Estimates from a network trained on simulations for real and hypothetical materials (not simulated directly).

[ML-r2SCAN] Ca(AsF6)2 (P-4m2): r2SCAN gap without the coupling = 6.55 eV
[ML-r2SCAN] monoclinic Cu2Zn8Ga (C2/m, No. 12): resistivity times mean free path = 9.9 ×10⁻¹⁶ Ω m²
[ML-r²SCAN+rVV10] amorphous Al51Ge23Si15Ni11 oxide (remark: a learned potential made the glass): mean coordination of the cations = 4.46
[ML-r2SCAN] triclinic Ba3La4O9 (P-1, No. 2), neutral missing O atom, O-rich regime: change of net moment = 0.00 μB
[ML-r2SCAN] Ba2Au3Mg6 (P-62m): interband ε2 (1.5 eV) = 20.0
[ML-r2SCAN] Sc2NbPd (P4/mmm): interband ε2 (1.25 eV) = 35.3
[ML-PBEsol+U] monoclinic Sr2MgMn3O8 (Cm, No. 8): largest longitudinal e = 0.71 C/m²
[ML-r²SCAN+SOC] ReNClF5 (P21/m): conduction spin splitting = 0.0 meV
[ML-r2SCAN] rhombohedral ScInF6 (R-3, No. 148): elastic constant (C12) = -6 GPa
[ML-r2SCAN] tetragonal Y2Ni4Sn3Sb (P4mm, No. 99): states at Fermi level = 0.548 per eV per atom
[ML-r2SCAN] monoclinic Ag5Pd2 (C2/c, No. 15): Debye temperature = 239 K
[ML-r²SCAN+U] Li2MnPtCl2O4 (C2/m): vibrational free energy (600 K) = -50 meV/atom
[ML-r2SCAN] La2Ir5B4 (Fmmm): colour CIELAB (L*) = 76.0
[ML-r2SCAN] V4Cr6CoRuW (C2/m): unscreened plasma energy of free electrons = 3.66 eV
[ML-r2SCAN] Zn7FeCo8Ru14F2 (Pmmm): cohesive energy = 4.51 eV/atom
[ML-r²SCAN+rVV10] K3ScBr6 (R-3): vibrational free energy (600 K) = -236 meV/atom